Estimates, from a fitted model

Columns: ML-estimated bulk modulus [gigapascals]; ML-estimated formation enthalpy [eV/atom]
Nb$_{2}$SnN: 188 -0.72
AsNO: 39.4 -0.47
FeSb4O3: 57 -0.92
ZrNb$_{2}$: 139 -0.05
Ta0.77W0.23B: 318 -0.76
GeRhP: 167 -0.55
MgO6Br2: 21.3 -0.62
Cs$_{4}$Si$_{24}$: 78 -0.07
Sr$_{2}$Fe$_{3}$C: 75 -0.04
Ag$_{2}$P$_{4}$O$_{11}$ (#167): 52 -2.01
V$_{0.97}$Sb$_{1.9}$As$_{0.1}$: 91 -0.18
Nb2.3Zr0.7Sn (Pm-3n): 152 -0.32
Na$_{5}$NO$_{5}$: 39.0 -1.34
LiFeSbF: 53 -1.35
Eu$_{2}$Hf$_{4}$O$_{11}$: 166 -3.77
Te$_{12}$RhS$_{22}$Br$_{7}$: 15.7 -0.12
CeCoGa3: 88 -0.58
NaNiSO4F: 64 -1.89
HfS: 154 -1.60
Mg$_{3}$Ga$_{18}$V$_{2}$: 74 -0.17
MnNi$_{0.1}$Cu$_{0.9}$Sb: 66 -0.15
Rb$_{3}$CPO$_{8}$: 28.4 -1.80
Sn0.6Pb0.4: 45.0 -0.02
N$_{18}$H$_{4}$Eu$_{12}$In: 122 -1.07